Surrogate-model predictions

Crystal	Symmetry	System	Method	Fixed-charge binding energy for Ag_Hf(+1) + Ti_Hf(0) → Ag_Hf–Ti_Hf(+1) [eV]
monoclinic HfO2	P21/c	substitutional Ag on the Hf sublattice next to Ti replacing a Hf atom	ML-predicted HSE06	0.28